SrGeO3/KNbO3 grown on SrTiO3(001) by an ML model of a dielectric-dependent hybrid+SOC (remark: this method failed a lab check) → conduction band lineup (KNbO3 measured from SrGeO3) 0.6 eV
Ba0.5Pb0.5Zr0.25Hf0.75O3/SrHfO3 grown on NdGaO3(001) by an ML model of a dielectric-dependent hybrid+SOC (remark: this method failed a lab check) → conduction band lineup (SrHfO3 measured from Ba0.5Pb0.5Zr0.25Hf0.75O3) 1.5 eV
β-AlIn0.5Ga0.5O3/β-Al0.5Ga1.5O3 on β-Ga2O3(001) by an ML model of a dielectric-dependent hybrid+SOC (remark: this method failed a lab check) → conduction band lineup (β-Al0.5Ga1.5O3 measured from β-AlIn0.5Ga0.5O3) 0.2 eV
SrZr0.25Ti0.75O3/Y0.5Bi0.5ScO3 grown on LaScO3(001) by an ML model of a dielectric-dependent hybrid+SOC (remark: this method failed a lab check) → conduction band lineup (Y0.5Bi0.5ScO3 measured from SrZr0.25Ti0.75O3) 1.2 eV
SrZr0.25Hf0.75O3/NaTa0.25Sb0.75O3 grown on NdGaO3(001) by an ML model of a dielectric-dependent hybrid+SOC (remark: this method failed a lab check) → conduction band lineup (NaTa0.25Sb0.75O3 measured from SrZr0.25Hf0.75O3) -2.2 eV
Ca0.5Pb0.5SnO3/PbZrO3 grown on PrScO3(001) by an ML model of a dielectric-dependent hybrid+SOC (remark: this method failed a lab check) → conduction band lineup (PbZrO3 measured from Ca0.5Pb0.5SnO3) 0.2 eV
La0.5Bi0.5Al0.75Sc0.25O3/CaSnO3 grown on SrTiO3(001) by an ML model of a dielectric-dependent hybrid+SOC (remark: this method failed a lab check) → conduction band lineup (CaSnO3 measured from La0.5Bi0.5Al0.75Sc0.25O3) -0.1 eV
Ba0.5Pb0.5HfO3/La0.5Y0.5ScO3 on YInO3(001) by an ML model of a dielectric-dependent hybrid+SOC (remark: this method failed a lab check) → conduction band lineup (La0.5Y0.5ScO3 measured from Ba0.5Pb0.5HfO3) 1.8 eV
Ca0.5Pb0.5Zr0.5Ge0.5O3/LaAl0.5Sc0.5O3 on SrTiO3(001) by an ML model of a dielectric-dependent hybrid+SOC (remark: this method failed a lab check) → conduction band lineup (LaAl0.5Sc0.5O3 measured from Ca0.5Pb0.5Zr0.5Ge0.5O3) 0.8 eV
FrTaO3/Ba0.5Sr0.5Zr0.75Sn0.25O3 grown on YInO3(001) by an ML model of a dielectric-dependent hybrid+SOC (remark: this method failed a lab check) → conduction band lineup (Ba0.5Sr0.5Zr0.75Sn0.25O3 measured from FrTaO3) 1.9 eV
β-In0.25Ga1.75O3/β-AlIn0.5Ga0.5O3 on β-Al0.5In0.25Ga1.25O3(010) by an ML model of a dielectric-dependent hybrid+SOC (remark: this method failed a lab check) → conduction band lineup (β-AlIn0.5Ga0.5O3 measured from β-In0.25Ga1.75O3) 0.3 eV
CaSnO3/NaNb0.75Sb0.25O3 grown on PbSnO3(001) by an ML model of a dielectric-dependent hybrid+SOC (remark: this method failed a lab check) → conduction band lineup (NaNb0.75Sb0.25O3 measured from CaSnO3) -0.6 eV
SrSn0.75Ge0.25O3/KTa0.5Nb0.5O3 grown on PbTiO3(001) by an ML model of a dielectric-dependent hybrid+SOC (remark: this method failed a lab check) → conduction band lineup (KTa0.5Nb0.5O3 measured from SrSn0.75Ge0.25O3) -0.5 eV
Ba0.5Ca0.5HfO3/LaInO3 grown on SrSnO3(001) by an ML model of a dielectric-dependent hybrid+SOC (remark: this method failed a lab check) → conduction band lineup (LaInO3 measured from Ba0.5Ca0.5HfO3) -0.5 eV
BiAl0.5Sc0.5O3/KTa0.25Nb0.75O3 on Ba0.5Pb0.5TiO3(001) by an ML model of a dielectric-dependent hybrid+SOC (remark: this method failed a lab check) → conduction band lineup (KTa0.25Nb0.75O3 measured from BiAl0.5Sc0.5O3) -0.9 eV
YGa0.25Lu0.75O3/SrHfO3 grown on BaHf0.25Ti0.75O3(001) by an ML model of a dielectric-dependent hybrid+SOC (remark: this method failed a lab check) → conduction band lineup (SrHfO3 measured from YGa0.25Lu0.75O3) -0.3 eV
KTa0.75Nb0.25O3/PbSnO3 on GdScO3(001) by an ML model of a dielectric-dependent hybrid+SOC (remark: this method failed a lab check) → conduction band lineup (PbSnO3 measured from KTa0.75Nb0.25O3) 0.3 eV
La0.5Bi0.5Al0.5Lu0.5O3/AgNbO3 grown on BaZrO3(001) by an ML model of a dielectric-dependent hybrid+SOC (remark: this method failed a lab check) → conduction band lineup (AgNbO3 measured from La0.5Bi0.5Al0.5Lu0.5O3) -1.4 eV
SrSnO3/KTaO3 grown on PrScO3(001) by an ML model of a dielectric-dependent hybrid+SOC (remark: this method failed a lab check) → conduction band lineup (KTaO3 measured from SrSnO3) -0.2 eV
SrHf0.5Ti0.5O3/PbSn0.25Ti0.75O3 grown on KNbO3(001) by an ML model of a dielectric-dependent hybrid+SOC (remark: this method failed a lab check) → conduction band lineup (PbSn0.25Ti0.75O3 measured from SrHf0.5Ti0.5O3) -1.0 eV
SrSnO3/LaScO3 grown on LSAT(001) by an ML model of a dielectric-dependent hybrid+SOC (remark: this method failed a lab check) → conduction band lineup (LaScO3 measured from SrSnO3) 2.2 eV
CaSn0.5Ge0.5O3/AgNbO3 grown on SrTiO3(001) by an ML model of a dielectric-dependent hybrid+SOC (remark: this method failed a lab check) → conduction band lineup (AgNbO3 measured from CaSn0.5Ge0.5O3) -1.1 eV
KNbO3/PbHf0.75Ti0.25O3 grown on KTaO3(001) by an ML model of a dielectric-dependent hybrid+SOC (remark: this method failed a lab check) → conduction band lineup (PbHf0.75Ti0.25O3 measured from KNbO3) 1.0 eV
NaNbO3/SrTiO3 grown on Na0.5Ag0.5SbO3(001) by an ML model of a dielectric-dependent hybrid+SOC (remark: this method failed a lab check) → conduction band lineup (SrTiO3 measured from NaNbO3) 0.4 eV
Ba0.5Ca0.5TiO3/LaScO3 grown on Ba0.5Pb0.5TiO3(001) by an ML model of a dielectric-dependent hybrid+SOC (remark: this method failed a lab check) → conduction band lineup (LaScO3 measured from Ba0.5Ca0.5TiO3) 2.7 eV
PbSnO3/BaSn0.25Ti0.75O3 grown on KNbO3(001) by an ML model of a dielectric-dependent hybrid+SOC (remark: this method failed a lab check) → conduction band lineup (BaSn0.25Ti0.75O3 measured from PbSnO3) -0.2 eV
β-Al1.5In0.5O3/β-Al1.25Ga0.75O3 grown on β-Al1.5Ga0.5O3(010) by an ML model of a dielectric-dependent hybrid+SOC (remark: this method failed a lab check) → conduction band lineup (β-Al1.25Ga0.75O3 measured from β-Al1.5In0.5O3) 0.7 eV
Ba0.5Sr0.5ZrO3/LaLuO3 grown on LaInO3(001) by an ML model of a dielectric-dependent hybrid+SOC (remark: this method failed a lab check) → conduction band lineup (LaLuO3 measured from Ba0.5Sr0.5ZrO3) 1.9 eV
β-Ga2O3/β-Al1.25Ga0.75O3 on β-Al0.5In0.5GaO3(010) by an ML model of a dielectric-dependent hybrid+SOC (remark: this method failed a lab check) → conduction band lineup (β-Al1.25Ga0.75O3 measured from β-Ga2O3) 1.2 eV
BaTiO3/YGaO3 on KTaO3(001) by an ML model of a dielectric-dependent hybrid+SOC (remark: this method failed a lab check) → conduction band lineup (YGaO3 measured from BaTiO3) 2.1 eV
SrSn0.75Ge0.25O3/NaSbO3 grown on NaNbO3(001) by an ML model of a dielectric-dependent hybrid+SOC (remark: this method failed a lab check) → conduction band lineup (NaSbO3 measured from SrSn0.75Ge0.25O3) -1.2 eV
KTaO3/K0.5Na0.5TaO3 grown on SrTiO3(001) by an ML model of a dielectric-dependent hybrid+SOC (remark: this method failed a lab check) → conduction band lineup (K0.5Na0.5TaO3 measured from KTaO3) 0.2 eV